Formula; Space group; Functional; Result
cubic SiC2N4(110)/tetragonal BiOF(001) heterojunction; -; ML-r2SCAN+rVV10 with HSE06 band edges; valence-band edge of the film above that of the substrate 0.42 eV
Au4HfLi; C2/m; ML-r2SCAN meta-GGA; incompressibility 122 GPa
Bi6Pt5P; P2/m; ML-r2SCAN meta-GGA; room-temperature resistivity 25.4 uOhm cm
Ba2PdLa4Sb3; P-4m2; ML-r2SCAN meta-GGA; formation energy per atom -1.06 eV atom⁻¹